# Properties predicted by machine learning for real and hypothetical materials (not first-principles results)

With ML-r2SCAN+rVV10, we obtain for a Fd-3m La2Zr2O7(110)/Fm-3m SnTe(100) stack (remark: this method failed a lab check) a work of separation per unit area of 0.43 J/m^2. Calculations on P-4m2 AlGaAs2(100) [zincblende (110)] on P-3m1 La2O2Se(0001) with ML-r2SCAN+rVV10 (remark: this method failed a lab check) yield a work of separation per unit area of 1.12 J/m^2. With ML-r2SCAN+rVV10, we obtain for an I4/mmm Ca4P2O(101)/P63/mmc BN(0001) stack (remark: this method failed a lab check) a work of separation per unit area of 0.34 J/m^2. Calculations on an Im-3m Nb(110)/Pnma Sb2Se3(100) stack with ML-r2SCAN+rVV10 (remark: this method failed a lab check) yield a work of separation per unit area of 2.80 J/m^2. Calculations on P63/mmc Ru(10-11) on R-3m RbYS2(10-14) with ML-r2SCAN+rVV10 (remark: this method failed a lab check) yield a work of separation per unit area of 1.56 J/m^2. Calculations on a R-3c Ga2O3(0001)/I41/amd Mg2NF(001) stack with ML-r2SCAN+rVV10 (remark: this method failed a lab check) yield a work of separation per unit area of 1.93 J/m^2. Calculations on Fm-3m SnTe(100) on P213 RhSi(100) with ML-r2SCAN+rVV10 (remark: this method failed a lab check) yield a work of separation per unit area of 1.25 J/m^2. With ML-r2SCAN+rVV10, we obtain for a R3m MoS2(0001)/P-3m1 ZrS2(0001) stack (remark: this method failed a lab check) a work of separation per unit area of 0.28 J/m^2. With ML-r2SCAN+rVV10, we obtain for a P42/mnm CoGa3(100)/P213 CoSi(100) stack (remark: this method failed a lab check) a work of separation per unit area of 2.87 J/m^2. Calculations on a Pm-3m HoMg(110)/Fm-3m Au(110) stack with ML-r2SCAN+rVV10 (remark: this method failed a lab check) yield a work of separation per unit area of 3.56 J/m^2. Calculations on Fm-3m NaBr(100) on Fm-3m LaSe(100) with ML-r2SCAN+rVV10 (remark: this method failed a lab check) yield a work of separation per unit area of 0.50 J/m^2. With ML-r2SCAN+rVV10, we obtain for a Fd-3m ZnGa2O4(100)/P-3m1 HfSe2(0001) stack (remark: this method failed a lab check) a work of separation per unit area of 0.54 J/m^2. With ML-r2SCAN+rVV10, we obtain for a C2/m TaSb2(10-1)/Im-3m W(110) stack (remark: this method failed a lab check) a work of separation per unit area of 2.62 J/m^2. Calculations on a Pnma GeSe(001)/P-3m1 CaMg2Bi2(0001) stack with ML-r2SCAN+rVV10 (remark: this method failed a lab check) yield a work of separation per unit area of 0.52 J/m^2. Calculations on a P63/mmc Hf2S(0001)/Fd-3m Ti2Te(111) stack with ML-r2SCAN+rVV10 (remark: this method failed a lab check) yield a work of separation per unit area of 3.43 J/m^2. With ML-r2SCAN+rVV10, we obtain for a P42/mnm MgF2(101)/R-3m Ge4As2Te7(0001) stack (remark: this method failed a lab check) a work of separation per unit area of 0.23 J/m^2. Calculations on a P63mc MgTe(10-10)/R-3m Bi2Se3(0001) stack with ML-r2SCAN+rVV10 (remark: this method failed a lab check) yield a work of separation per unit area of 0.25 J/m^2. With ML-r2SCAN+rVV10, we obtain for an I4/mmm In(101)/Pbcn W2C(111) stack (remark: this method failed a lab check) a work of separation per unit area of 2.82 J/m^2. With ML-r2SCAN+rVV10, we obtain for a P4/mmm TiAlN2(001) [rock salt (100)]/I-42d AgInTe2(110) stack (remark: this method failed a lab check) a work of separation per unit area of 1.13 J/m^2. With ML-r2SCAN+rVV10, we obtain for a P-3m1 CaI2(0001)/I-42d CuGaSe2(110) stack (remark: this method failed a lab check) a work of separation per unit area of 0.16 J/m^2. With ML-r2SCAN+rVV10, we obtain for a Fm-3m CsF(100)/Fm-3m TiC(100) stack (remark: this method failed a lab check) a work of separation per unit area of 0.51 J/m^2. With ML-r2SCAN+rVV10, we obtain for a Cmcm VB(010)/Pnma Sb2Se3(100) stack (remark: this method failed a lab check) a work of separation per unit area of 2.91 J/m^2. With ML-r2SCAN+rVV10, we obtain for a Pnma LaInO3(110)/P21/c MoO2(010) stack (remark: this method failed a lab check) a work of separation per unit area of 1.81 J/m^2. Calculations on a Fm-3m NiSi2(110)/F-43m CdSe(110) stack with ML-r2SCAN+rVV10 (remark: this method failed a lab check) yield a work of separation per unit area of 0.75 J/m^2. Calculations on a Fd-3m Bi2Ru2O7(100)/F-43m SiGe(110) stack with ML-r2SCAN+rVV10 (remark: this method failed a lab check) yield a work of separation per unit area of 2.54 J/m^2. With ML-r2SCAN+rVV10, we obtain for a Fm-3m Pt(111)/Fm-3m VN(100) stack (remark: this method failed a lab check) a work of separation per unit area of 2.51 J/m^2. With ML-r2SCAN+rVV10, we obtain for a P4/nmm SmSF(001)/I-42m Ag2ZnSnS4(110) stack (remark: this method failed a lab check) a work of separation per unit area of 0.62 J/m^2. Calculations on I4/mmm Pt2Si(100) on R-3 ZnSnF6(01-12) with ML-r2SCAN+rVV10 (remark: this method failed a lab check) yield a work of separation per unit area of 0.36 J/m^2. With ML-r2SCAN+rVV10, we obtain for Pca21 ZrO2(100) on F-43m NbRuSb(100) (remark: this method failed a lab check) a work of separation per unit area of 1.66 J/m^2. Calculations on a Pnna SnWO4(010)/I41md TaAs(101) stack with ML-r2SCAN+rVV10 (remark: this method failed a lab check) yield a work of separation per unit area of 1.04 J/m^2. Calculations on a Pm-3m NdZn(110)/F-43m CuCl(110) stack with ML-r2SCAN+rVV10 (remark: this method failed a lab check) yield a work of separation per unit area of 1.86 J/m^2. With ML-r2SCAN+rVV10, we obtain for a P63/mmc CuS(0001)/P-3m1 PtSe2(0001) stack (remark: this method failed a lab check) a work of separation per unit area of 0.82 J/m^2.